A fitted model's guesses (not first-principles results)

KNaCuNbS$_{4}$ (C2/c)
functional: ML-HSE06
predicted band gap: 2.89 eV

Ba$_{11}$H$_{14}$AuCl$_{4}$NOS (P$\bar{1}$)
functional: ML-HSE06
predicted band gap: 2.82 eV

LiTlSc$_{4}$S$_{8}$ (Cm)
functional: ML-HSE06
predicted band gap: 1.68 eV

Na$_{2}$IrLiO$_{6}$ (P2$_{1}$/c)
functional: ML-HSE06
predicted band gap: 1.33 eV

BaAgAmSe$_{3}$ (Cmmm)
functional: ML-HSE06
predicted band gap: 0.51 eV

Ba$_{2}$(C$_{2}$O$_{4}$)$_{2}$·7H$_{2}$O (C2/c)
functional: ML-HSE06
predicted band gap: 5.54 eV

BaCd$_{17}$Mg$_{18}$S$_{36}$ (I$\bar{4}$2m)
functional: ML-HSEsol
predicted band gap: 3.07 eV

ZnGe$_{2}$Cl$_{6}$ (P$\bar{3}$1m)
functional: ML-HSE06
predicted band gap: 3.84 eV